MgMnPdRuC (space group P4/nmm) was studied in ML-r2SCAN meta-GGA, where its ωp equals 3.35 eV. Within ML-r²SCAN+U, Ba2CoB6O12 (space group R-3, #148) (remark: without LO-TO splitting) is found to have a top zone-centre optical mode of 1524 cm^-1. Ag2LiBr2F (space group Cmc2_1, #36) was studied in ML-r²SCAN+rVV10, where its me* equals 0.40 m_0. Pt2Cu2Ge (space group R-3m, #166) was studied in ML-r2SCAN meta-GGA, where its predicted VBM–CBM gap equals 0.00 eV. Within ML-r2SCAN meta-GGA, amorphous SiO2/HfO2 with a mixed-oxide dipole layer (50% Mg, 50% Sr) (remark: a learned potential made the glass; this method failed a lab check; the HfO2 is largely crystalline) is found to have a gate threshold voltage shift of -0.820 V. Within ML-r²SCAN+D3, amorphous Bi49Sb7Se44 (remark: a learned potential made the glass) is found to have an E_form of -0.33 eV per atom. Within ML-r2SCAN meta-GGA, a Pt2Sn3 contact to H-terminated diamond (111) is found to have an energy per unit interface area of -0.25 J/m2. The (100) surface of NaBaTaReO6 (space group F-43m) was studied in ML-r2SCAN meta-GGA, where its surface energy per unit area equals 1.30 J/m2. CdMnTeO6 (space group P-31c, #163) was studied in ML-r²SCAN+U, where its heat of formation equals -1.53 eV per atom. Within ML-r2SCAN meta-GGA, Sr3Al3Ag4GeF21 (space group P-1, #2) is found to have a heat of formation of -3.17 eV per atom. amorphous SiBON (30.3 at.% Si, 11.8 at.% B, 16.8 at.% O and 41.1 at.% N) was studied in ML-r2SCAN meta-GGA (remark: a learned potential made the glass), where its static relative permittivity equals 6.60. C10H16O5 (space group P1) was studied in ML-HSE06 hybrid DFT, where its predicted VBM–CBM gap equals 6.53 eV.